Approximate values from a learned model:

We ran ML-r²SCAN+rVV10 on orthorhombic Rb4Ag2BiSb (space group Amm2) and found that its average electron effective mass is 0.34 mₑ.
When hexagonal Zr6Ta2NbGe2N7 (space group P6_3mc) is calculated with ML-r²SCAN, quasi-harmonic to first order, the average linear CTE at 300 K (r2SCAN) is 7.0 ppm/°C.
We ran ML-r²SCAN with HSE06 band edges on the point defect N_{O} in trigonal La2O2S (space group P-3m1) (defect formation energy minimized over growth conditions) (remark: further charges may be stable) and found that its formation energy (EF = Eg/2) is 0.67 eV.
We ran ML-DFT (r2SCAN) on orthorhombic Rb2SiAs2 (space group Ibam) and found that its hole effective mass mh* is 0.94 mₑ.
When the H-terminated diamond(110)/RhTe2 interface is calculated with ML-r²SCAN with HSE06 band edges (remark: this method failed a lab check), the n-type SBH is 4.91 eV.
When Sn on Na's site in NaBH4 (space group P42/nmc) is calculated with ML-r²SCAN with HSE06 band edges (remark: further charges may be stable), the (+/0) level relative to the valence band maximum is 5.29 eV.
We ran ML-r²SCAN+rVV10 with HSE06 band edges on Ru(0001) on SrO(001) (rock salt structure) and found that its n-type SBH is 2.47 eV.
We ran ML-r²SCAN+rVV10 on C6H6KLiO7 (space group P-1) and found that its estimated band gap is 4.92 eV.
We ran ML-DFT (r2SCAN) on the (1 0 2) facet of tetragonal Ca2SnO4 (space group P4_2/ncm) (from the bulk band edges) and found that its ionisation energy is 5.78 eV.
We ran ML-r²SCAN with hybrid band edges on a 1L-MoTe2 channel with a Si0.6Ga0.4O1.8 dielectric (remark: a learned potential made the glass; this method failed a lab check) and found that its electron tunneling barrier is 0.92 eV.
We ran ML-DFT (r2SCAN) on a film of crystalline WYC2 on Al2O3, with 7 O/nm² at the interface (remark: a learned potential made the glass) and found that its work of separation W_sep without relaxation is 2.09 J m⁻².
When cubic NaLa3GeSe3 (space group I4_132) is calculated with ML-r²SCAN+rVV10, the isotope-pure κph at T = 300 K, averaged over directions (BTE, r2SCAN) is 4.3 W/m·K.
We ran ML-r²SCAN with HSE06 band edges on the point defect F_{O} in orthorhombic Lu2WO6 (space group P2_12_12_1) (defect formation energy minimized over growth conditions) (remark: further charges may be stable) and found that its formation energy (EF = Eg/2) is -0.64 eV.
When amorphous Ho0.6Y0.4O1.5 on 3C-SiC is calculated with ML-r²SCAN with hybrid band edges (remark: a learned potential made the glass; this method failed a lab check; 4f levels left out), the electron tunneling barrier is 2.69 eV.
We ran ML-DFT (r2SCAN) on the (2 0 -1) facet of monoclinic Cr5Sn3B2 (space group C2/m) and found that its workfunction is 4.50 eV.
We ran ML-r²SCAN with HSE06 band edges on the point defect Mn_{Pt} in cubic PtIn6Ge2O9 (space group Fm-3m) (defect formation energy minimized over growth conditions) (remark: further charges may be stable) and found that its formation energy (EF = Eg/2) is 2.41 eV.
When a dilute Si impurity in Cu is calculated with ML-DFT (r2SCAN), the enthalpy of solution from the pure element is -0.22 eV.
When trigonal Ni2Ga2Sn (space group P-3m1) is calculated with ML-DFT (r2SCAN), the ρ(300 K) is 10.6 μΩ·cm.
When MnO2 (space group Cmce) is calculated with ML-DFT (r2SCAN), the electronic dielectric constant is 7.42.
When MnZnSeO (space group P3m1) is calculated with ML-r²SCAN+rVV10, the compression modulus is 82 GPa.
When tetragonal V7AsO20 (space group P4/n) is calculated with ML-r²SCAN+rVV10, the static dielectric constant is 58.0.
We ran ML-DFT (r2SCAN) on Hf in the Ru matrix (T = 500 K) and found that its Gibbs free energy of grain boundary segregation is -0.48 eV.
When monolayer TiS3 on Fe(100) is calculated with ML-r²SCAN+rVV10 with HSE06 band edges (remark: this method failed a lab check), the n-type SBH is 0.16 eV.
When the (11-20) facet of trigonal Hg3Cd4Se6Br2 (space group P3m1) is calculated with ML-r²SCAN+rVV10, the ionisation energy is 5.97 eV.
When a Ni(111) coating on Ti-terminated 312 MAX-structured Ti3SiC2(0001) is calculated with ML-r²SCAN+rVV10 (remark: this method failed a lab check), the reversible work per unit area to separate the interface into two free surfaces is 5.30 J m⁻².
We ran ML-HSE06 + SOC on Cd0.4375Mg0.5625S/GaAs on InP(001) (remark: this method failed a lab check) and found that its valence band discontinuity ΔEv (positive if higher in Cd0.4375Mg0.5625S) is -1.95 eV.
When Hf23Si19Te58 glass (at.%) is calculated with ML-r²SCAN with HSE06's shift (remark: a learned potential made the glass; this method failed a lab check), the estimated Tauc-plot optical bandgap is 1.31 eV.
We ran ML-DFT (r2SCAN) on Nb3Si on amorphous SiO2 (remark: a learned potential made the glass; this method failed a lab check) and found that its gate electrode EWF is 4.04 eV.
When ZnF2(100) [P4_2/mnm] covered by TaAs(001) [I4_1md] is calculated with ML-r²SCAN+rVV10 with HSE06 band edges (remark: this method failed a lab check), the n-type SBH is 1.18 eV.
We ran ML-DFT (r2SCAN) on orthorhombic MoRh2 (space group Cmcm) and found that its shear modulus μ is 142 GPa.
We ran ML-r²SCAN+U on monoclinic Ra15CaCo8Nb8O48 (space group Cm) and found that its formation energy is -2.68 eV/atom.
When BaSr(O2)2 (space group C2/m) is calculated with ML-DFT (r2SCAN), the isotope-pure κph at T = 300 K, averaged over directions (BTE, r2SCAN) is 2.68 W/m·K.